* Ti5Ga3B (P63/mcm, #193), diffusion of interstitial Ti, path: the easiest: ML-r2SCAN on a learned potential's paths migration barrier 0.38 eV
* Sr3La(CN2)2F5 (Cm, #8), diffusion of interstitial F, ion charge: -1, path: the easiest: ML-r2SCAN on a learned potential's paths migration barrier 0.35 eV
* Ni2CoSb (I4/mmm, #139), Ni vacancy diffusion, path: the easiest: ML-r2SCAN on a learned potential's paths migration barrier 1.21 eV
* Ta2O5 (C2/c, #15), O vacancy diffusion, ion charge: -2, path: the easiest: ML-HSE06 on a learned potential's paths migration barrier 1.31 eV
* LaTiTaN4 (Pbca, #61), Ta vacancy diffusion, ion charge: 2, path: the easiest: ML-r2SCAN on a learned potential's paths migration barrier 2.55 eV
* Tl2S3 (Cmc21, #36), Tl vacancy diffusion, ion charge: 1, path: the easiest: ML-HSE06 on a learned potential's paths migration barrier 0.33 eV
* HfAlFe3Ag2As5 (Cm, #8), Ag vacancy diffusion, path: the easiest: ML-r2SCAN+rVV10 on a learned potential's paths migration barrier 0.43 eV
* BaCuO2 (Cmcm, #63), Ba vacancy diffusion, ion charge: 2, path: the easiest: ML-HSE06 on a learned potential's paths migration barrier 1.33 eV
* Ta7CuIrPd8 (I4/mmm, #139), diffusion of interstitial Cu, path: the easiest: ML-r2SCAN on a learned potential's paths migration barrier 0.46 eV
* SrSnSe3 (Pnma, #62), Sn vacancy diffusion, ion charge: 2, path: the easiest: ML-r2SCAN on a learned potential's paths migration barrier 0.96 eV
* NiO2 (P-3m1, #164), O vacancy diffusion, ion charge: -2, path: the easiest: ML-HSE06 on a learned potential's paths migration barrier 2.57 eV
* Zn2Ni3Si (R-3m), Ni migration by the vacancy mechanism, path: the easiest: ML-r2SCAN on a learned potential's paths migration barrier 1.34 eV
* ordered Hf0.8Ti1.2N (Immm, #71), N vacancy diffusion, path: the easiest: ML-r2SCAN on a learned potential's paths migration barrier 2.99 eV
* Zn8TeSe7 (P-4m2), Se migration by the vacancy mechanism, charge: -2, path: the easiest: ML-HSE06 on a learned potential's paths migration barrier 1.63 eV
* Zn3GeO (Pm-3m, #221), O vacancy diffusion, ion charge: -2, path: the easiest: ML-r2SCAN on a learned potential's paths migration barrier 1.62 eV
* delafossite-type NdCuO2, diffusion of interstitial Cu, ion charge: 1, path: the easiest: ML-r2SCAN on a learned potential's paths migration barrier 0.49 eV
* 6H-perovskite Ba3LaRu2O9, O vacancy diffusion, ion charge: -2, path: the easiest: ML-HSE06 on a learned potential's paths migration barrier 0.78 eV
* HgAu4Ge2S7 (Cc), Au migration by the vacancy mechanism, charge: 1, path: the easiest: ML-r2SCAN on a learned potential's paths migration barrier 0.79 eV
* Ca2BSbN6 (P21/m), Ca migration by the vacancy mechanism, charge: 2, path: the easiest: ML-r2SCAN+U on a learned potential's paths migration barrier 1.73 eV
* MnSe (P213, #198), Mn vacancy diffusion, ion charge: 2, path: the easiest: ML-HSE06 on a learned potential's paths migration barrier 0.65 eV
* SrV2SiO8 (P-3, #147), O vacancy diffusion, ion charge: -2, path: the easiest: ML-HSE06 on a learned potential's paths migration barrier 0.71 eV
* Ga3AlN4 (Pmn21), Ga migration by the interstitial mechanism, charge: 2, path: the easiest: ML-HSE06 on a learned potential's paths migration barrier 0.90 eV
* V2Ga2C (P63/mmc, #194), diffusion of interstitial C, path: the easiest: ML-r2SCAN on a learned potential's paths migration barrier 0.98 eV
* Ba5SrTe6 (C2/m), Te migration by the vacancy mechanism, charge: -2, path: the easiest: ML-r2SCAN on a learned potential's paths migration barrier 1.72 eV